Q: What does ML-r2SCAN + spin-orbit coupling give for C16H6AuCuF10N2 (space group P1)?
A: The r2SCAN gap with SOC is 2.34 eV.

Q: What does ML-r2SCAN + spin-orbit coupling give for orthorhombic CaCd2O3 (space group Imm2, no. 44)?
A: The r2SCAN gap with SOC is 1.01 eV.